compound & symmetry & theory & C66 [GPa] \\
\hline
TiPd4Zn2Sn & P4/mmm & ML-r²SCAN & 9.0 \\
La4Ni3Au & Pmm2 & ML-r²SCAN & 16.8 \\
CaMg16NiSn6O34 & Cm & ML-r²SCAN & 72.4 \\
Ca3In2N4 & C2/m & ML-r²SCAN & 54.8 \\
intermetallic La3Al2Au3In & Amm2 & ML-r²SCAN & 40.7 \\
Ag2GeTe2Se & Cmc2_1 & ML-r2SCAN+rVV10 and r2SCAN & 12.9 \\
intermetallic Ni10IrAu5 & Pbcm & ML-r²SCAN & 82.6 \\
yttrium zinc germanide Y2Zn3Ge & Pmc2_1 & ML-r²SCAN & 67.7 \\
La2YCuTe5 & Cmc21 & ML-r2SCAN+rVV10 & 35.5 \\
Pu5Zn2Ga & I4/mcm & ML-r²SCAN & 29.3 \\
gold copper beryllium selenide AuCu2BeSe4 & I-42m & ML-r²SCAN & 25.0 \\
SGe2 & C2/m & ML-r²SCAN & 21.2 \\
lithium strontium nickel nitride Li3Sr3Ni4N4 & Immm & ML-r²SCAN & 32.5 \\
EuSi2Ni4 & Pmm2 & ML-r²SCAN & 69.3 \\
Sr6Mn3In9FeCo6 & Cm & ML-r²SCAN & 29.6 \\
Sc18ZnIn3Co3Ru9 & C2/m & ML-r²SCAN & 50.6 \\
intermetallic In2CuAl & P2_1/m & ML-r²SCAN & 28.2 \\
YFeAlTi2 & I-4m2 & ML-r²SCAN & 51.2 \\
C6H12MoO14As2 & P-1 & ML-r2SCAN+U+rVV10 & 13.0 \\
Ti2Ta3Ge4 & P21/c & ML-r²SCAN & 105.1 \\
Al4As2O9 & Pbam & ML-r²SCAN & 101.4 \\
Zr2Sc4Ge3TeS12 & Cmmm & ML-r²SCAN & 26.1 \\
barium strontium indium antimonide Ba3SrIn3Sb5 & Cm & ML-r2SCAN+rVV10 & 18.0 \\
rhodium iron antimonide Rh5FeSb2 & I4/mcm & ML-r²SCAN & 78.1 \\